Estimates for ideal, clean interfaces

crystal; method; remark; ideal work of separation (W_sep) [J m⁻²]
HfSiS (001) [P4/nmm] grown on Au₂O₃ (110) [Fdd2]; ML-estimated r²SCAN+rVV10; this method failed a lab check: work of separation; 1.9
SrMg (111) [Pm-3m] grown on Mg₃Sb₂ (0001) [P-3m1]; ML-estimated r²SCAN+rVV10; this method failed a lab check: work of separation; 1.3
Pt₃Te₄ (0001) [R-3m] grown on BaS₃ (100) [P-42₁m]; ML-estimated r²SCAN+rVV10; this method failed a lab check: work of separation; 0.4
Fe₄N (100) [Pm-3m] grown on Ir₃Si (101) [I4/mcm]; ML-estimated r²SCAN+rVV10; -; 5.1